Estimates, from a fitted model

Columns: ML-estimated Debye temperature [kelvin]; ML-estimated volume per atom [Å³]
TaTiNbMo 300 17.2
Fe2.1Ni0.9P 420 11.4
NaCoBr3 150 27
BaLaCrAs 190 29
K6MnO4 290 20
Sn20Cu2Ce 190 26
CeV6Sn6 [P6/mmm, hexagonal] 370 18.9
Bi0.67Na0.33Ti0.3Zr0.7O3 380 13.1
Co6Mo6Sb 400 13.5
Sb3Al4.5Te3In0.5 220 30
Ni0.27Co0.81Ge 400 13.1
Sn3Se 180 27
ZrNi2Ge 340 14.1
SrGe3Au 260 21
Fe0.0085Ni0.8415V2Se4 270 17.8
BaTe2Ge2 190 32
Na2SbP2.25As0.75 [Pc, monoclinic] 240 25
Sr2AlNi9 360 14.8
Gd6Mg11Ge2Se16S8 270 23
MnZn2As2 260 19.2
CuPtP 230 14.2
AuGe3Rh 260 17.4
Co2Ti1.45Sn0.55 420 13.7
BaMn3Ni2As4 270 18.5
ScRu3B2 [P6/mmm, hexagonal] 450 12.3
Ni0.5Rh0.5Bi3 130 26
Ba2FePO6 400 13.9
CoGa2 410 14.3
Ca2Mn3As2O2 300 16.4
BaCuAs2O7 320 14.1
CsNaCdBi3 120 35
Cr5P0.25B2.75 770 9.6